Estimated by a model fitted to DFT

Task: estimate the ML-estimated r²SCAN+rVV10 result for tetragonal FePt(100)/tetragonal ZnGa₂Se₄(100) (remark: this method failed a lab check: work of separation).
Answer: separation work 1.37 J m-2

Task: estimate the ML-estimated r²SCAN+rVV10 result for orthorhombic WTe₂(001)/tetragonal Ba₄As₂O(001) (remark: this method failed a lab check: work of separation).
Answer: separation work 0.56 J m-2

Q: What does ML-estimated r²SCAN+rVV10 give for tetragonal Y₂BiO₂(103)/orthorhombic InS(010) (remark: this method failed a lab check: work of separation)?
A: The separation work is 1.32 J m-2.

Task: estimate the ML-estimated r²SCAN+rVV10 result for P212121 BeO2H2(001) on P212121 ZnO2H2(101).
Answer: separation work 0.88 J m-2

Q: What does ML-estimated r²SCAN+rVV10 give for hexagonal LaZn₅(0001)/cubic TiIr₃(100)?
A: The separation work is 4.55 J m-2.

Task: estimate the ML-estimated r²SCAN+rVV10 result for tetragonal CuMnAs(001)/hexagonal CrSb(10-10).
Answer: separation work 2.1 J m-2

Task: estimate the ML-estimated r²SCAN+rVV10 result for cubic GaN(110)/cubic ZnSe(110).
Answer: separation work 0.88 J m-2

Task: estimate the ML-estimated r²SCAN+rVV10 result for trigonal Ti₆O(0001)/cubic YIr₂(111).
Answer: separation work 4.33 J m-2